Machine-learning estimates, not calculations

[surrogate r2SCAN+rVV10] fcc Co (100)/cubic ZnGa₂O₄ (110) stack (remark: this method failed a lab check: work of separation): ideal work of separation (W_sep) = 1.41 J m⁻²
[surrogate r2SCAN+rVV10] Ag (111) deposited on Mo-terminated SrMoO₃ (001) (cubic perovskite type) (remark: this method has passed no lab check, and failed one on pairs that react): separation work = 1.33 J m⁻²
[surrogate r2SCAN+rVV10] cubic CaF₂ (111)/monoclinic LaNbO₄ (221̄) stack: ideal work of separation (W_sep) = 1.25 J m⁻²
[surrogate r2SCAN+rVV10] pyrochlore Ca₂Ta₂O₇ (100)/Ruddlesden-Popper Ba₂ZrS₄ (001) stack: ideal work of separation (W_sep) = 0.87 J m⁻²
[surrogate r2SCAN+rVV10] Ti (0001) deposited on Ni₂Si (210) (Co2Si type) (remark: this method has passed no lab check, and failed one on pairs that react): separation work = 4.65 J m⁻²
[surrogate r2SCAN+rVV10] trigonal Sb₂Te (0001)/trigonal HfS₂ (0001) stack (remark: this method failed a lab check: work of separation): ideal work of separation (W_sep) = 0.28 J m⁻²
[surrogate r2SCAN+rVV10] P6/mmm YGa2(0001) on I-42d CuBSe2(110) (remark: this method failed a lab check: work of separation): ideal work of separation (W_sep) = 1.89 J m⁻²
[surrogate r2SCAN+rVV10] Pbam Ru5Si3(100) on Fm-3m PrH2(111): ideal work of separation (W_sep) = 3.04 J m⁻²
[surrogate r2SCAN+rVV10] cubic Fe (111)/tetragonal Hf₂Ge (211) stack: ideal work of separation (W_sep) = 3.9 J m⁻²
[surrogate r2SCAN+rVV10] ZrSi2-type HfGe₂ (001)/orthorhombic BaCu₂Se₂ (001) stack (remark: this method failed a lab check: work of separation): ideal work of separation (W_sep) = 1.84 J m⁻²
[surrogate r2SCAN+rVV10] perovskite Ti₃AlN (111)/β-Mg₂Si (111) stack (remark: this method failed a lab check: work of separation): ideal work of separation (W_sep) = 1.75 J m⁻²
[surrogate r2SCAN+rVV10] face-centered cubic Ag (111)/cubic Co₂MnSi (111) stack: ideal work of separation (W_sep) = 2.66 J m⁻²
[surrogate r2SCAN+rVV10] hexagonal Ta₂GaC (0001)/rhombohedral LaAlO₃ (112̄0) stack (remark: this method failed a lab check: work of separation): ideal work of separation (W_sep) = 2.03 J m⁻²
[surrogate r2SCAN+rVV10] La (111) deposited on Sr-terminated SrZrO₃ (101) (orthorhombic perovskite type) (remark: this method failed a lab check: a work of adhesion's change between two substrates): separation work = 1.29 J m⁻²
[surrogate r2SCAN+rVV10] cubic BaNbO₃ (100)/β-WP₂ (010) stack: ideal work of separation (W_sep) = 1.62 J m⁻²
[surrogate r2SCAN+rVV10] Zn(0001) on Mo2C(110) (ζ-Fe2N structure) (remark: this method has passed no lab check, and failed one on pairs that react): separation work = 3.14 J m⁻²